# Values estimated by a neural network for materials that may not exist

We ran ML-r²SCAN+U shifted to the HSE06 gap on Hf4CaO8 (F-43m) and found that its direct optical absorption coefficient α at λ = 589 nm is 11 per μm.

When Al3Si4Sb3 (R-3) is calculated with ML-r²SCAN+rVV10 shifted to the HSE06 gap, the direct optical absorption coefficient α at λ = 589 nm is 4 per μm.

When NaCrOCl4 (C2/m) is calculated with ML-r²SCAN+rVV10 shifted to the HSE06 gap, the direct optical absorption coefficient α at λ = 589 nm is 6 per μm.

We ran ML-r²SCAN shifted to the HSE06 gap on BiMg2PO6 (P63mc) and found that its direct optical absorption coefficient α at λ = 589 nm is 0 per μm.

When C6H13NTe2 (P1) is calculated with ML-r²SCAN+rVV10 shifted to the HSE06 gap, the direct optical absorption coefficient α at λ = 589 nm is 0 per μm.

When Ca3Sn3As2N2 (P21/c) is calculated with ML-r²SCAN shifted to the HSE06 gap, the direct optical absorption coefficient α at λ = 589 nm is 20 per μm.

When C4H16CoN11O3 (C2/c) is calculated with ML-r²SCAN+rVV10 shifted to the HSE06 gap, the direct optical absorption coefficient α at λ = 589 nm is 0 per μm.

When Sr5MgV3NO12 (Cmcm) is calculated with ML-r²SCAN shifted to the HSE06 gap, the direct optical absorption coefficient α at λ = 589 nm is 0 per μm.

When FeLiTlSe2 (P-1) is calculated with ML-r²SCAN shifted to the HSE06 gap, the direct optical absorption coefficient α at λ = 589 nm is 3 per μm.

When InGa7O12 (P-1) is calculated with ML-r²SCAN shifted to the HSE06 gap, the direct optical absorption coefficient α at λ = 589 nm is 0 per μm.

We ran ML-r²SCAN+rVV10 shifted to the HSE06 gap on AlY3S6 (Cmc21) and found that its direct optical absorption coefficient α at λ = 589 nm is 0 per μm.

When ZnLiRbBr4 (P21/m) is calculated with ML-r²SCAN+rVV10 shifted to the HSE06 gap, the direct optical absorption coefficient α at λ = 589 nm is 0 per μm.